Machine-learning estimates

ML-r2SCAN with HSE06's shift run on amorphous Ge-Se-Si (20 at.% Se and 14 at.% Si, balance Ge) (remark: a learned potential made the glass; this method failed a lab check) finished: estimated optical gap E_opt from Tauc extrapolation = 0.6 eV
ML-r2SCAN with HSE06's shift run on amorphous silicon niobium tantalum lead oxide (Si0.43Nb0.38Ta0.12Pb0.07O2.18) (remark: a learned potential made the glass; this method failed a lab check) finished: estimated optical gap E_opt from Tauc extrapolation = 4.5 eV
ML-r2SCAN with HSE06's shift run on amorphous Zr-Nb-Hf-O (cation ratio Zr:Nb:Hf = 78:15:7) (remark: a learned potential made the glass; this method failed a lab check) finished: estimated optical gap E_opt from Tauc extrapolation = 4.5 eV
ML-r2SCAN with HSE06's shift run on amorphous Zn58La28Te11Nb3 oxide (remark: a learned potential made the glass; this method failed a lab check) finished: estimated optical gap E_opt from Tauc extrapolation = 3.5 eV